These calculated values have been blurred a little, so none is exact.

For the rigid work of separation for a crystalline Ta3Ni/amorphous zirconia gate stack, with 4.5 O/nm² at the interface (remark: a learned potential made the glass), the approximate r2SCAN value is about 3.49 J/m².
The n-type Schottky barrier for W(110) on Sr2TiO4(001) (K2NiF4 structure) (remark: the interface didn't stay intact), according to approximate r²SCAN+rVV10 with HSE06 band edges, is -0.46 eV.
Approximate PBE0 metastable ε(4+/5+) − E_v for N on O's site in HfZrO4 (Pc, an ordered alloy) (remark: the host may rearrange around N_O(+5); N_O(+5) may not be converged): 0.8 eV.
In this work, the conduction band lineup (Si0.375Ge0.625 measured from Si0.75Ge0.25) for the SiGe (Ge content 25%)/SiGe (Ge content 62.5%) heterojunction, pseudomorphic on Si0.75Ge0.25(001) at the approximate HSE06 with spin–orbit coupling level is 0.38 eV.
In approximate r2SCAN, the ε(5-/3-) − E_v associated with Hf on Si's site next to P on Si's site in beta-Si3N4 (P63/m) (remark: some electrons of Hf_Si–P_Si(-5) may be the host's own; Hf_Si–P_Si(-5) may not be converged) is 4.4 eV.
For the binding energy E_b (W(Mo)⁰ + v(Mo)²⁻ ⇌ (W(Mo)–v(Mo))²⁻, isolated defects minus complex) of W on Mo's site next to a vacancy of Mo in 2H-MoS2 (P63/mmc), approximate r2SCAN yields about 0.76 eV.
Question: For P_i in the a-Ti0.50(Si,Ge)0.50 layer of a contact to Si0.5Ge0.5 (site 1, coordination 1 Ti + 2 Ge + 4 Si, sample 14), what is the segregation energy with respect to a bulk site in approximate HSE06 with spin–orbit coupling? Answer: about 0.8 eV.
We consider Be on Ga's site next to interstitial H in zinc-blende GaAs (F-43m), for which the approximate HSE06 binding energy E_b (neutral defects, isolated defects minus complex) is 2.0 eV.
For diffusion of nitrogen-site carbon via nitrogen vacancies in hexagonal BN (q=0), the barrier to long-range migration in three dimensions expected from approximate r2SCAN is 6.1 eV.
We consider tetragonal AlGaAs2 (100) [zincblende (110)] deposited on orthorhombic silicon diselenide (010), for which the approximate r²SCAN+rVV10 with HSE06 band edges valence band lineup (AlGaAs2 measured from SiSe2) is 1.48 eV.
We report the approximate r²SCAN+rVV10 with HSE06 band edges valence band lineup (BP measured from In2O3) for cubic boron phosphide (100) deposited on cubic indium oxide (100) as 3.40 eV.
This section concerns S migration by the interstitial mechanism in ZnO (P63mc, wurtzite, charge +2), whose migration energy in the (0 0 1) plane in approximate HSE06 is 1.3 eV.
For the complex formed by a fluorine atom occupying an oxygen lattice site and a hydrogen interstitial in alpha-Al2O3, approximate HSE06 gives the metastable E_c − ε(2-/-) as about 0.9 eV.
Next is diffusion of oxygen-site chlorine via oxygen vacancies in β-Ga2O3 (q=+1), where approximate HSE06 puts the highest TS energy among impurity hops at about 3.2 eV.
Approximate r2SCAN puts the interface segregation energy with respect to a bulk-like site in GaN for Cd substituting for Ga or In at the In0.25Ga0.75N/GaN(0001) interface (2.85×10¹⁴ atoms/cm²) (remark: a nearly equal site gives another shift) at about -0.25 eV.
Based on approximate r²SCAN+rVV10 with HSE06 band edges, the p-type Schottky barrier for I4/mmm MoSi2(001) on Fm-3m SrSe(100) (remark: this method failed a lab check: a barrier's change between two metals on one substrate) is estimated at 1.5 eV.
For P_i in the a-Ti0.50(Si,Ge)0.50 layer of a contact to Si0.5Ge0.5 (site 1, coordination 1 Ti + 2 Ge + 4 Si, sample 14), approximate HSE06 with spin–orbit coupling gives the electron SBH shift as 0.03 eV.
